Machine-learning estimates for known or invented materials (not first-principles results)

When amorphous Al0.53La0.22Ge0.15Si0.1O1.625 is calculated with ML-r²SCAN+rVV10 (remark: a learned potential made the glass), the formation energy is -3.09 eV/atom.
When amorphous Mo66Sc34 oxynitride with 10% N is calculated with ML-r²SCAN+rVV10 (remark: a learned potential made the glass), the formation energy is -2.62 eV/atom.
When amorphous Mo50H34N16 at 2.489 g/cm³ is calculated with ML-r²SCAN+rVV10 (remark: a learned potential made the glass), the formation energy is 0.06 eV/atom.
We ran ML-r²SCAN on Y0.74Ir0.26 glass (remark: a learned potential made the glass) and found that its formation energy is -0.44 eV/atom.
When amorphous Sn42In30Al16Zn12 oxide is calculated with ML-r²SCAN+rVV10 (remark: a learned potential made the glass), the formation energy is -1.96 eV/atom.
When amorphous TaAlMgZrOxNy (Ta:Al:Mg:Zr = 48:26:16:10, O:N = 50:50) is calculated with ML-r²SCAN+rVV10 (remark: a learned potential made the glass), the formation energy is -2.20 eV/atom.
When amorphous Ga67Ge19Zn14 oxide is calculated with ML-r²SCAN+rVV10 (remark: a learned potential made the glass), the formation energy is -1.90 eV/atom.
When amorphous SiBTaOxNy (Si:B:Ta = 51:26:23, O:N = 78:22) is calculated with ML-r²SCAN+rVV10 (remark: a learned potential made the glass), the formation energy is -2.40 eV/atom.
When amorphous Hf0.71Al0.25La0.04O1.855 is calculated with ML-r²SCAN+rVV10 (remark: a learned potential made the glass), the formation energy is -3.63 eV/atom.
We ran ML-r²SCAN+rVV10 on amorphous Mo47S19Te20Se14 (remark: a learned potential made the glass) and found that its formation energy is -0.30 eV/atom.
We ran ML-r²SCAN+rVV10 on amorphous Ti51Zn35Ca14 oxynitride with 17% N (remark: a learned potential made the glass) and found that its formation energy is -2.58 eV/atom.
When amorphous Sn41In30Zn16Hf13 oxide is calculated with ML-r²SCAN+rVV10 (remark: a learned potential made the glass), the formation energy is -2.03 eV/atom.
When amorphous Ta0.61Si0.23Ti0.16O2.305 is calculated with ML-r²SCAN+rVV10 (remark: a learned potential made the glass), the formation energy is -3.04 eV/atom.
When amorphous P0.89Sr0.08La0.03O2.35 is calculated with ML-r²SCAN+rVV10 (remark: a learned potential made the glass), the formation energy is -2.39 eV/atom.
We ran ML-r²SCAN+rVV10 on amorphous Zn0.7Ge0.16W0.14O1.44 (remark: a learned potential made the glass) and found that its formation energy is -1.77 eV/atom.
When Fe0.58Mo0.24Co0.18 glass is calculated with ML-r²SCAN (remark: a learned potential made the glass), the formation energy is 0.22 eV/atom.